Neural-network predictions for possibly hypothetical materials (not first-principles results).

ML-r2SCAN with HSE06 band edges run on Ta5As4/Ge (001) interface (remark: this method failed a lab check) finished: n-type SBH = 0.64 eV
ML-HSE06 + SOC run on ZnS0.3125Se0.6875/ZnS0.875Se0.125 on Si(001) (remark: this method failed a lab check) finished: valence band offset Ev(ZnS0.3125Se0.6875) − Ev(ZnS0.875Se0.125) = 0.40 eV
ML-r2SCAN+rVV10 with HSE06 band edges run on LaRu2 (110) (Fd-3m)/ZnGeAs2 (110) (I-42d) interface (remark: this method failed a lab check) finished: n-type SBH = 0.61 eV
ML-HSE06 + SOC run on interface of CdSTe (Te content 31.25%) with In0.6875Ga0.3125As0.8125Sb0.1875, strained to GaSb (001) (remark: this method failed a lab check) finished: conduction band offset Ec(In0.6875Ga0.3125As0.8125Sb0.1875) − Ec(CdS0.6875Te0.3125) = -0.40 eV
an ML model of a dielectric-dependent hybrid + SOC run on interface of BiAl0.5Sc0.5O3 with KTa0.5Nb0.5O3, strained to SrTiO3 (001) (remark: this method failed a lab check) finished: valence band offset Ev(BiAl0.5Sc0.5O3) − Ev(KTa0.5Nb0.5O3) = 0.80 eV
ML-r²SCAN run on Ca2LaScIn3GaO11 in Pnma finished: modulus of rigidity (G) = 73 GPa
ML-r2SCAN and r2SCAN+rVV10 run on C8H14O12Ca2 in P21/c finished: high-frequency dielectric constant ε∞ = 2.51
ML-r²SCAN run on PtGa2/AlN (000-1) interface finished: interfacial energy σ = 1.88 J/m^2
ML-r2SCAN+rVV10 with HSE06 band edges run on K3GaAs2 in P-1, Va_As defect (remark: further charges may be stable) finished: (+/0) defect level above the top of the valence band = 0.99 eV
ML-r²SCAN run on Cs2HgCrF6 in C2/m finished: effective mass of holes = 7.0 m_0
ML-HSE06 run on CuInSnS4 in P4122, (001) slab, from the bulk band edges finished: ionization potential = 6.18 eV
ML-r2SCAN+rVV10 run on In3BrF2 in P21/m finished: compression modulus = 19.0 GPa